ML-DFT (r2SCAN) predicts that Ni3PtSi4 (space group Pmm2) has a shear elastic modulus of 81 GPa.
ML-hybrid DFT (HSE06) predicts that the (001) BaYCuO3 surface (space group Pnma) (from the bulk band edges) has a valence band maximum below the vacuum level of 3.87 eV.